Estimates for ideal, clean interfaces

According to estimated r2SCAN+rVV10, Pmmn Ag3Sn(021) on F-43m GaN(110) (remark: this method failed a lab check: work of separation) has an interface separation energy of 1.2 J/m^2.
At the estimated r2SCAN+rVV10 level, P63/mmc Pr(0001) on C2/c Ba2ZnO3(001) (remark: this method failed a lab check: work of separation) shows an interface separation energy of 1.2 J/m^2.
At the estimated r2SCAN+rVV10 level, the TiSi₂ (010) [Cmcm]/hexagonal NbN (10-11) interface shows an interface separation energy of 3.6 J/m^2.
According to estimated r2SCAN+rVV10, Pm-3n Nb3Te(111) on R-3m YOF(01-12) (remark: this method failed a lab check: work of separation) has an interface separation energy of 1.6 J/m^2.
According to estimated r2SCAN+rVV10, the FeCo (110)/Dy (0001) interface has an interface separation energy of 3.5 J/m^2.
At the estimated r2SCAN+rVV10 level, the PdCu₃ (111)/trigonal La₂O₃ (0001) interface (remark: this method failed a lab check: work of separation) shows an interface separation energy of 1 J/m^2.
According to estimated r2SCAN+rVV10, the Ag (111)/HfS₃ (001) interface (remark: this method failed a lab check: work of separation) has an interface separation energy of 0.7 J/m^2.
According to estimated r2SCAN+rVV10, the Li (110)/InGaAs₂ (112) [zincblende (110)] interface (remark: this method failed a lab check: work of separation) has an interface separation energy of 1.7 J/m^2.
At the estimated r2SCAN+rVV10 level, the Co₂Al₉ (101)/ZnGeN₂ (100) interface (remark: this method failed a lab check: work of separation) shows an interface separation energy of 2.7 J/m^2.
At the estimated r2SCAN+rVV10 level, P63/mmc Cd(10-11) on P-4m2 Ga2AsP(100) [zincblende (110)] (remark: this method failed a lab check: work of separation) shows an interface separation energy of 1 J/m^2.
At the estimated r2SCAN+rVV10 level, the ScAs (100)/NbGa₃ (001) interface shows an interface separation energy of 2.2 J/m^2.
At the estimated r2SCAN+rVV10 level, Pa-3 CuS2(110) on Pnma LaScO3(001) (remark: this method failed a lab check: work of separation) shows an interface separation energy of 1.4 J/m^2.
At the estimated r2SCAN+rVV10 level, the Al (111)/AgGaSe₂ (110) interface (remark: this method failed a lab check: work of separation) shows an interface separation energy of 0.8 J/m^2.
According to estimated r2SCAN+rVV10, Pnma Ca3AsN(100) on Fm-3m NaCl(110) has an interface separation energy of 0.6 J/m^2.
At the estimated r2SCAN+rVV10 level, the LaRh₂ (111)/PtTe₂ (0001) interface shows an interface separation energy of 1.8 J/m^2.
According to estimated r2SCAN+rVV10, Pm-3m K3AuO(110) on Fm-3m CaF2(110) has an interface separation energy of 0.4 J/m^2.